Estimated by a model fitted to DFT

| Crystal | Method | Remark | Work of separation W_sep [J/m2] |
|---|---|---|---|
| Fm-3m AcH2(111) on C2/m Pt3Si(110) | estimated r2SCAN+rVV10 | - | 2.91 |
| GaP(110) on a Cu3NbSe4(110) substrate | estimated r2SCAN+rVV10 | - | 0.89 |
| Ni2Ge(101) on a SrGeTeO6(11-20) substrate | estimated r2SCAN+rVV10 | this method failed a lab check: work of separation | 1.73 |
| LiZn(111) on a tetragonal YSi2(103) substrate | estimated r2SCAN+rVV10 | - | 1.39 |
| Cu3Al(021) on an YSF(0001) substrate | estimated r2SCAN+rVV10 | this method failed a lab check: work of separation | 0.67 |
| CaBr2(110) on a Cu2HgGeS4(110) substrate | estimated r2SCAN+rVV10 | - | 0.36 |
| Fddd TiSi2(001) on Pnma YCuS2(100) | estimated r2SCAN+rVV10 | this method failed a lab check: work of separation | 1.01 |
| V6Si5(011) on a KAuO2(011) substrate | estimated r2SCAN+rVV10 | this method failed a lab check: work of separation | 3.1 |
| MoSi2(110) on a RbHoO2(10-14) substrate | estimated r2SCAN+rVV10 | this method failed a lab check: work of separation | 0.89 |
| TlInSe2(211) on a NiO(100) substrate | estimated r2SCAN+rVV10 | - | 0.75 |
| Pm-3m PdCu3(110) on Pm-3m LaAlO3(110) | estimated r2SCAN+rVV10 | this method failed a lab check: work of separation | 1.59 |
| C2/m TaTe2(20-1) on Pnma ZrGe(001) | estimated r2SCAN+rVV10 | - | 0.9 |
| PtGe(101) on an AlF3(01-12) substrate | estimated r2SCAN+rVV10 | this method failed a lab check: work of separation | 0.32 |
| Im-3 IrAs3(100) on F-43m InAs(100) | estimated r2SCAN+rVV10 | - | 1.72 |
| Ti2O(01-11) on an YPt2(110) substrate | estimated r2SCAN+rVV10 | - | 3.22 |
| Nb(110)/C54-type TiSi2(001) interface | estimated r2SCAN+rVV10 | this method has passed no lab check, and failed one on pairs that react | 4.27 |
| Ru(0001) on a ScF3(110) substrate | estimated r2SCAN+rVV10 | this method failed a lab check: work of separation | 0.51 |
| tetragonal YSi2(001) on a TbZn(100) substrate | estimated r2SCAN+rVV10 | - | 2.76 |
| Pm-3m SrMg(110) on P42/mnm Ti2N(111) | estimated r2SCAN+rVV10 | - | 1.76 |
| I4/mmm NbPd3(001) on Cmcm ZrGe2(010) | estimated r2SCAN+rVV10 | - | 4.73 |
| R-3m Bi(0001) on P6/mmm YB2(11-20) | estimated r2SCAN+rVV10 | - | 1.27 |
| Mo2C(101) on a V3Sb(111) substrate | estimated r2SCAN+rVV10 | - | 5.18 |
| I4/mmm TaNi2(001) on I-42m Zr3GeO8(001) | estimated r2SCAN+rVV10 | this method failed a lab check: work of separation | 1.7 |
| YB4(100) on a Bi(0001) substrate | estimated r2SCAN+rVV10 | - | 1.06 |
| NdTe(100) on a ZnO(10-10) substrate | estimated r2SCAN+rVV10 | this method failed a lab check: work of separation | 1.3 |
| AlN(11-20) on a CaCrO4(101) substrate | estimated r2SCAN+rVV10 | - | 1.24 |
| Fm-3m K2Se(110) on P-3m1 MgO2H2(0001) | estimated r2SCAN+rVV10 | - | 0.42 |
| trigonal Pr2O3(0001) on a LiF(100) substrate | estimated r2SCAN+rVV10 | - | 0.63 |
| B(10-11) on a MgCl2(0001) substrate | estimated r2SCAN+rVV10 | - | 0.28 |
| Fm-3m HfB12(111) on Pmc21 AlGaN2(010) [wurtzite (10-10)] | estimated r2SCAN+rVV10 | this method failed a lab check: work of separation | 3.02 |
| Li(110)/Ga-terminated Ti2GaC(0001) interface | estimated r2SCAN+rVV10 | this method has passed no lab check, and failed one on pairs that react | 2.04 |
| TlInS2(10-10) on a MgSc2S4(100) substrate | estimated r2SCAN+rVV10 | - | 0.63 |